Predictions of a model fitted to DFT for materials that may not exist (not first-principles results)

compound, symmetry, functional, plasmonic quality factor −ε_1/ε_2 at 633 nm
Pt2Zn3, C2/m, ML-r2SCAN, 0.44